Estimates for ideal, clean interfaces

1. V-terminated V$_{3}$Si(111) (A15 structure)/Re(0001) interface: ML-estimated r2SCAN+rVV10 (remark: this method has passed no lab check, and failed one on pairs that react) interfacial work of separation 5.16 J/m2
2. orthorhombic Mo$_{2}$C(010) deposited on trigonal Ta$_{2}$C(10$\bar{1}$0): ML-estimated r2SCAN+rVV10 interfacial work of separation 5.53 J/m2
3. hcp Lu(0001) deposited on tetragonal ThOTe(001): ML-estimated r2SCAN+rVV10 (remark: this method failed a lab check: work of separation) interfacial work of separation 1.64 J/m2
4. hexagonal Hf$_{5}$Si$_{3}$(10$\bar{1}$1) deposited on orthorhombic CsPbBr$_{3}$(010): ML-estimated r2SCAN+rVV10 (remark: this method failed a lab check: work of separation) interfacial work of separation 1.77 J/m2
5. L12 NbIr$_{3}$(110) deposited on Heusler Co$_{2}$MnSn(100): ML-estimated r2SCAN+rVV10 interfacial work of separation 5.16 J/m2
6. Fddd SrN6(113) on P3121 Se(10-10): ML-estimated r2SCAN+rVV10 interfacial work of separation 0.22 J/m2
7. hexagonal WC(10$\bar{1}$0) deposited on tetragonal Cr$_{5}$B$_{3}$(101): ML-estimated r2SCAN+rVV10 interfacial work of separation 5.97 J/m2
8. cubic Fe(100) deposited on cubic PbS(110): ML-estimated r2SCAN+rVV10 (remark: this method failed a lab check: work of separation) interfacial work of separation 1.88 J/m2
9. Pm-3m SmRh(100) on P63/mmc TlInS2(10-10): ML-estimated r2SCAN+rVV10 (remark: this method failed a lab check: work of separation) interfacial work of separation 2.16 J/m2
10. TaN(10$\bar{1}$1) (P$\bar{6}$2m) deposited on cubic FeNi$_{3}$(110): ML-estimated r2SCAN+rVV10 interfacial work of separation 3.34 J/m2
11. P63mc Ru7B3(10-10) on Fm-3m Pt(111): ML-estimated r2SCAN+rVV10 interfacial work of separation 4.23 J/m2
12. orthorhombic YGe(001) deposited on hexagonal Ta$_{3}$AlC$_{2}$(0001): ML-estimated r2SCAN+rVV10 interfacial work of separation 3.08 J/m2
13. P63/mmc Mg(0001) on P6/mmm YCu5(0001): ML-estimated r2SCAN+rVV10 interfacial work of separation 2.17 J/m2
14. cubic HoTe(100) deposited on antiperovskite Ti$_{3}$InN(100): ML-estimated r2SCAN+rVV10 interfacial work of separation 2.15 J/m2
15. tetragonal GeO$_{2}$(100) deposited on tetragonal AgInSe$_{2}$(110): ML-estimated r2SCAN+rVV10 interfacial work of separation 0.47 J/m2
16. cubic SrPd$_{2}$(100) deposited on C15 ZrW$_{2}$(100): ML-estimated r2SCAN+rVV10 interfacial work of separation 4.18 J/m2
17. orthorhombic BaTiO$_{3}$(100) deposited on anti-Ruddlesden-Popper Ca$_{4}$P$_{2}$O(001): ML-estimated r2SCAN+rVV10 interfacial work of separation 1.6 J/m2
18. fcc Pt(110) deposited on hexagonal Nb$_{2}$GaC(0001): ML-estimated r2SCAN+rVV10 interfacial work of separation 6.06 J/m2
19. P6/mmm YSi2(10-10) on P63/mmc Ru(10-11): ML-estimated r2SCAN+rVV10 interfacial work of separation 4.21 J/m2
20. FeB-type ZrGe(110) deposited on orthorhombic Cr$_{3}$C$_{2}$(001): ML-estimated r2SCAN+rVV10 interfacial work of separation 3.53 J/m2
21. marcasite-type NiSb$_{2}$(101) deposited on tetragonal YSi$_{2}$(001): ML-estimated r2SCAN+rVV10 interfacial work of separation 1.45 J/m2
22. trigonal SiO$_{2}$(10$\bar{1}$0) deposited on trigonal GaPO$_{4}$(0001): ML-estimated r2SCAN+rVV10 interfacial work of separation 2.38 J/m2
23. orthorhombic KAuO$_{2}$(011) deposited on orthorhombic V$_{2}$MoO$_{8}$(010): ML-estimated r2SCAN+rVV10 interfacial work of separation 0.98 J/m2
24. hexagonal Hf$_{5}$Al$_{3}$N(10$\bar{1}$0) deposited on tetragonal Y$_{2}$BiO$_{2}$(001): ML-estimated r2SCAN+rVV10 interfacial work of separation 2.22 J/m2
25. hexagonal Nb$_{5}$N$_{6}$(0001) deposited on fcc Rh(111): ML-estimated r2SCAN+rVV10 interfacial work of separation 2.74 J/m2
26. CaFe2O4-type SrY$_{2}$O$_{4}$(001) deposited on monoclinic XeF$_{4}$(10$\bar{2}$): ML-estimated r2SCAN+rVV10 interfacial work of separation 1.44 J/m2
27. rhombohedral GeSb$_{2}$Te$_{4}$(0001) deposited on cubic SrO(100): ML-estimated r2SCAN+rVV10 interfacial work of separation 0.36 J/m2
28. monoclinic TaSe$_{3}$(10$\bar{1}$) deposited on orthorhombic K$_{2}$PtS$_{2}$(011): ML-estimated r2SCAN+rVV10 (remark: this method failed a lab check: work of separation) interfacial work of separation 0.4 J/m2
29. cubic Mo$_{3}$Ge(100) deposited on rhombohedral MgCN$_{2}$(01$\bar{1}$2): ML-estimated r2SCAN+rVV10 (remark: this method failed a lab check: work of separation) interfacial work of separation 1.26 J/m2
30. trirutile Bi$_{2}$MgO$_{6}$(100) deposited on hexagonal CdS(10$\bar{1}$0): ML-estimated r2SCAN+rVV10 interfacial work of separation 1.19 J/m2
31. cubic VN(100) deposited on trigonal ZrTe$_{2}$(0001): ML-estimated r2SCAN+rVV10 interfacial work of separation 0.71 J/m2
32. Pm-3m NbO(110) on Fd-3m C(100): ML-estimated r2SCAN+rVV10 (remark: this method failed a lab check: work of separation) interfacial work of separation 3.1 J/m2